Machine-learning estimates, not calculations

Calculations on Fe(110) in contact with rutile-structured MgF2(101) with ML-estimated r2SCAN+rVV10 (remark: this method failed a lab check: a work of adhesion's change between two substrates) yield an ideal work of separation of 0.99 J m-2.

Calculations on K2SnCl6(100) [Fm-3m]/B(01-12) [R-3m] with ML-estimated r2SCAN+rVV10 yield an ideal work of separation of 0.64 J m-2.

With ML-estimated r2SCAN+rVV10, we obtain for R-3c LaCuO3(10-14) on Fm-3m Pt(100) an ideal work of separation of 2.37 J m-2.

Calculations on LaGa2(10-12) [P6/mmm]/MoTe2(001) [P21/m] with ML-estimated r2SCAN+rVV10 yield an ideal work of separation of 1.08 J m-2.

Calculations on Pm-3m PbTiO3(100) on I4/mmm Rb2HgO2(001) with ML-estimated r2SCAN+rVV10 yield an ideal work of separation of 1.73 J m-2.

Calculations on TiRu(110) [Pm-3m]/TiTc(111) [Pm-3m] with ML-estimated r2SCAN+rVV10 yield an ideal work of separation of 4.47 J m-2.

Calculations on YGe(010) [Cmcm]/Ni(111) [Fm-3m] with ML-estimated r2SCAN+rVV10 yield an ideal work of separation of 3.49 J m-2.

With ML-estimated r2SCAN+rVV10, we obtain for Pd(111) [Fm-3m]/Sr4P2O(001) [I4/mmm] (remark: this method failed a lab check: work of separation) an ideal work of separation of 1.93 J m-2.

Calculations on HfH2(101) [I4/mmm]/BiS2(110) [C2/m] with ML-estimated r2SCAN+rVV10 (remark: this method failed a lab check: work of separation) yield an ideal work of separation of 1.56 J m-2.

Calculations on YAg(110) [Pm-3m]/TiO2(112) [I41/amd] with ML-estimated r2SCAN+rVV10 (remark: this method failed a lab check: work of separation) yield an ideal work of separation of 1.95 J m-2.

With ML-estimated r2SCAN+rVV10, we obtain for TiAl(101) in contact with bismite-structured Bi2O3(010) (remark: this method failed a lab check: a work of adhesion's change between two substrates) an ideal work of separation of 1.7 J m-2.

With ML-estimated r2SCAN+rVV10, we obtain for Cr(110) [Im-3m]/SnTe(100) [Fm-3m] (remark: this method failed a lab check: work of separation) an ideal work of separation of 2.34 J m-2.